Estimates for ideal, clean interfaces

compound, method, remark, work of separation [J/m2]
ScPd3 (100) on top of SrMg2Sb2 (0001), ML-r2SCAN+rVV10, this method failed a lab check: work of separation, 2
TiRe (110) on top of Cu (111), ML-r2SCAN+rVV10, -, 4.2
TaNi2 (001) on top of TbMg (110), ML-r2SCAN+rVV10, -, 3.3
MoC (11-20) on top of tetragonal YSi2 (101), ML-r2SCAN+rVV10, -, 2.9